Learned estimates of DFT results for possibly hypothetical materials

ML-r2SCAN predicts that Au3Rh4 [R-3] has a rms Fermi velocity of 2.91 ×10⁵ m/s.
ML-r2SCAN gives HfMn4VZnAg3 [C2] a rms Fermi velocity of 2.64 ×10⁵ m/s.
ML-r2SCAN predicts that Hf2Rh3Zn3 [Pmmm] has a rms Fermi velocity of 5.07 ×10⁵ m/s.
ML-r2SCAN gives Sc2Ir2Ga3Si [Cm] a rms Fermi velocity of 5.13 ×10⁵ m/s.